V3O4 (Fmmm) was studied in ML-r²SCAN+U, where its estimated band gap equals 0.38 eV.

Within ML-r²SCAN+U, Fe2TaO4(OH) (P2_12_12_1) is found to have an estimated band gap of 2.26 eV.

Within ML-r²SCAN+rVV10, SrHf2S5 (Pnma) is found to have an estimated band gap of 1.59 eV.

Within ML-r2SCAN, Al2Ga4B (P31m) is found to have an estimated band gap of 0.00 eV.

Sc2Al3SnN5 (P-3) was studied in ML-PBEsol, where its estimated band gap equals 0.00 eV.

VAuSi30C32 (P-43m) was studied in ML-r²SCAN+rVV10, where its estimated band gap equals 0.51 eV.

Within ML-TASK, Cs8Si2Sb2Te5 (Imm2) is found to have an estimated band gap of 2.17 eV.

Within ML-r²SCANh, Ge7AsF32 (I-43m) is found to have an estimated band gap of 2.29 eV.

Y6Ge2Te4As5 (I-42m) was studied in ML-r²SCAN+rVV10, where its estimated band gap equals 0.00 eV.

C6H14N8NiO2 (P2_1/c) was studied in ML-r²SCAN+rVV10, where its estimated band gap equals 2.28 eV.

V2PtAg6 (Fmmm) was studied in ML-r2SCAN, where its estimated band gap equals 0.00 eV.

Within ML-LDA, Nd2ScSi2 (P4/mbm) (remark: 4f levels left out) is found to have an estimated band gap of 0.00 eV.

Within ML-r2SCAN, UTeO6 (Pc) is found to have an estimated band gap of 2.11 eV.

Within ML-r2SCAN, Hf2Fe12N7 (P-6) is found to have an estimated band gap of 0.00 eV.

Within ML-PBEsol, Ti2V3B6 (Cmmm) is found to have an estimated band gap of 0.00 eV.

Within ML-r2SCAN, Be3Al (P4/mmm) is found to have an estimated band gap of 0.00 eV.

MgFe2TePd10Pt (R-3m) was studied in ML-r2SCAN, where its estimated band gap equals 0.00 eV.

Ta19Pt3Zn8 (Cm) was studied in ML-r2SCAN, where its estimated band gap equals 0.00 eV.

Hg2H13C6S3O (Fdd2) was studied in ML-r2SCAN, where its estimated band gap equals 2.61 eV.

LaInGa (Imma) was studied in ML-r2SCAN, where its estimated band gap equals 0.00 eV.

Within ML-r2SCAN, Pb(BF4)2 (C2/m) is found to have an estimated band gap of 6.74 eV.

Within ML-r2SCAN, Gd24Sc8Ir7Rh (Pmmm) is found to have an estimated band gap of 0.00 eV.

Within ML-r2SCAN, CaEr3Ir7Ge7 (P4/nmm) (remark: 4f levels left out) is found to have an estimated band gap of 0.00 eV.

Within ML-r2SCAN, MgZnSi (Cmmm) is found to have an estimated band gap of 0.00 eV.